Estimates only: a machine-learned model predicted what each named method would give, and no value below is a calculation or measurement. Some random noise has been added.

For single-layer WS₂ containing the As-on-S substitution and Zr at a site normally held by W as nearest neighbours, the neutral binding energy (referenced to the two isolated neutral defects, positive if pairing is favoured) at the surrogate HSE06 level of theory is 1.16 eV.
According to surrogate r²SCAN, the segregation energy per dopant atom for the TiAl/Si (111) heterointerface hosting an extra Nb atom between lattice sites (remark: an idealized interface) equals -2.54 eV.
What does surrogate r²SCAN give for the relaxed work of adhesion of an overlayer of Re (0001) on ZrO₂ (1̄11) (baddeleyite structure) with 5.3 Cl atoms per square nanometre at the buried interface (remark: not checked against measurements)? 0.1 J/m².
Surrogate HSE06 | the Ni-Nb pair (Ni_Ge–Nbᵢ) in α-Ge | binding energy of the complex (energy cost of separating the pair) for neutral pair from neutral constituents | 2.3 eV
For reference, the surrogate HSE06 total complex binding energy (summed formation energies of the neutral constituents minus that of the neutral cluster) for a vacant site bordered by four C in substitutional positions in α-germanium is about 0.65 eV.
Entry for the (Li_Ge + Ni_Ge) complex in diamond-cubic germanium: surrogate HSE06 Eb (neutral defects, positive if bound) = 0.70 eV.
Going by surrogate HSE06, the binding energy (positive if they attract) (between neutral defects) for zinc replacing silicon complexed with lithium at an interstitial site in zinc-blende Si$_{0.5}$Ge$_{0.5}$ (an ordered alloy) should be about 1.7 eV.
The surrogate HSE06 prediction for the binding energy (positive if they attract) (between neutral defects) of the (N_Se–Au_i) defect complex in 2H-WSe2 (P63/mmc, no. 194) is 1.42 eV.
The binding energy (positive if they attract) (between neutral defects) that surrogate HSE06 assigns to O-site N complexed with La-site Cu in hexagonal lanthanum(III) oxide is 0.66 eV.
